Machine-learning estimates, not calculations

Within ML-estimated HSE06, a nearest-neighbor pair of Ta in place of one Hf atom and Re substituting for Hf in ferroelectric orthorhombic HfO2 is found to have a binding energy (positive if they attract) (Fermi level at the conduction band's bottom) of -1.86 eV.